Neural-network predictions for materials that may not exist

With ML-r2SCAN shifted to the HSE06 gap, we obtain for pyrochlore sodium antimonate a photovoltaic efficiency limit of a 0.5 μm film from direct optical transitions of 0.1 %. Calculations on RbZnAcTe3 (Cmcm) with ML-r2SCAN+rVV10 shifted to the HSE06 gap yield a photovoltaic efficiency limit of a 0.5 μm film from direct optical transitions of 12.3 %. With ML-r2SCAN+U shifted to the HSE06 gap, we obtain for FeMoO3 (P-3m1) a photovoltaic efficiency limit of a 0.5 μm film from direct optical transitions of 21.5 %. Calculations on C14H15Sn2N3Pb (P-1) with ML-r2SCAN+rVV10 shifted to the HSE06 gap yield a photovoltaic efficiency limit of a 0.5 μm film from direct optical transitions of 0.8 %. With ML-r2SCAN shifted to the HSE06 gap, we obtain for TiGe4O10 (#2) a photovoltaic efficiency limit of a 0.5 μm film from direct optical transitions of 0.0 %. Calculations on Ba2AgF6 (#64) with ML-r2SCAN shifted to the HSE06 gap yield a photovoltaic efficiency limit of a 0.5 μm film from direct optical transitions of 2.5 %. With ML-r2SCAN+U shifted to the HSE06 gap, we obtain for KAlVF6 (#74) a photovoltaic efficiency limit of a 0.5 μm film from direct optical transitions of 0.0 %. With ML-r2SCAN shifted to the HSE06 gap, we obtain for Cs2ScN2F4 (#12) a photovoltaic efficiency limit of a 0.5 μm film from direct optical transitions of 3.1 %. Calculations on CrV3O9 (C2/c) with ML-r2SCAN shifted to the HSE06 gap yield a photovoltaic efficiency limit of a 0.5 μm film from direct optical transitions of 2.5 %. Calculations on CsAgPb2Cl6 (#146) with ML-r2SCAN shifted to the HSE06 gap+SOC yield a photovoltaic efficiency limit of a 0.5 μm film from direct optical transitions of 5.4 %. With ML-r2SCAN+rVV10 shifted to the HSE06 gap, we obtain for C14H10F2Y2O2 (#14) a photovoltaic efficiency limit of a 0.5 μm film from direct optical transitions of 1.2 %. With ML-r2SCAN+rVV10 shifted to the HSE06 gap, we obtain for Te22H20Ag2F6N4O6Se2 (P-1) a photovoltaic efficiency limit of a 0.5 μm film from direct optical transitions of 19.6 %. With ML-r2SCAN shifted to the HSE06 gap, we obtain for MgAu2O4 (#141) a photovoltaic efficiency limit of a 0.5 μm film from direct optical transitions of 1.9 %. Calculations on Cu3N4O6F6 (#8) with ML-r2SCAN shifted to the HSE06 gap yield a photovoltaic efficiency limit of a 0.5 μm film from direct optical transitions of 1.8 %. With ML-r2SCAN+rVV10 shifted to the HSE06 gap, we obtain for Na2LiTeHO4 (P21/m) a photovoltaic efficiency limit of a 0.5 μm film from direct optical transitions of 0.0 %. Calculations on Rb3B2InO6 (#9) with ML-r2SCAN+rVV10 shifted to the HSE06 gap yield a photovoltaic efficiency limit of a 0.5 μm film from direct optical transitions of 0.0 %. Calculations on SrBa2Po3 (#71) with ML-r2SCAN+rVV10 shifted to the HSE06 gap yield a photovoltaic efficiency limit of a 0.5 μm film from direct optical transitions of 12.5 %. With ML-r2SCAN shifted to the HSE06 gap, we obtain for SrNb4HgP2O17 (R-3m) a photovoltaic efficiency limit of a 0.5 μm film from direct optical transitions of 0.5 %. Calculations on K3Bi2InTe6 (#12) with ML-r2SCAN shifted to the HSE06 gap+SOC yield a photovoltaic efficiency limit of a 0.5 μm film from direct optical transitions of 24.0 %. Calculations on K3HfNbO5 (#86) with ML-r2SCAN shifted to the HSE06 gap yield a photovoltaic efficiency limit of a 0.5 μm film from direct optical transitions of 16.4 %. Calculations on C3H7NCrS7 (#19) with ML-r2SCAN+U+rVV10 shifted to the HSE06 gap yield a photovoltaic efficiency limit of a 0.5 μm film from direct optical transitions of 12.8 %. Calculations on Ra2SrWO6 (#225) with ML-r2SCAN shifted to the HSE06 gap yield a photovoltaic efficiency limit of a 0.5 μm film from direct optical transitions of 0.0 %. With ML-r2SCAN shifted to the HSE06 gap, we obtain for Mg2InVO6 (#146) a photovoltaic efficiency limit of a 0.5 μm film from direct optical transitions of 1.5 %. With ML-r2SCAN shifted to the HSE06 gap, we obtain for orthorhombic barium hydride a photovoltaic efficiency limit of a 0.5 μm film from direct optical transitions of 0.1 %. Calculations on MgCu11O18 (#1) with ML-r2SCAN+U shifted to the HSE06 gap yield a photovoltaic efficiency limit of a 0.5 μm film from direct optical transitions of 26.0 %. With ML-r2SCAN shifted to the HSE06 gap, we obtain for Si6ZrMoS8 (#216) a photovoltaic efficiency limit of a 0.5 μm film from direct optical transitions of 25.4 %. With ML-r2SCAN shifted to the HSE06 gap, we obtain for MgZrRhIn (F-43m) a photovoltaic efficiency limit of a 0.5 μm film from direct optical transitions of 15.2 %. Calculations on Li9Ac2Y2AlO12 (#10) with ML-r2SCAN shifted to the HSE06 gap yield a photovoltaic efficiency limit of a 0.5 μm film from direct optical transitions of 0.0 %. With ML-r2SCAN+rVV10 shifted to the HSE06 gap, we obtain for Tl2Pb2US6 (C2/m) a photovoltaic efficiency limit of a 0.5 μm film from direct optical transitions of 10.3 %. With ML-r2SCAN shifted to the HSE06 gap, we obtain for silver orthoborate (Ag3BO3) (#14) a photovoltaic efficiency limit of a 0.5 μm film from direct optical transitions of 10.9 %. Calculations on MnSb4F13 (#82) with ML-r2SCAN shifted to the HSE06 gap yield a photovoltaic efficiency limit of a 0.5 μm film from direct optical transitions of 0.2 %. With ML-r2SCAN shifted to the HSE06 gap, we obtain for K2(OH)Cl (C2/c) a photovoltaic efficiency limit of a 0.5 μm film from direct optical transitions of 0.0 %.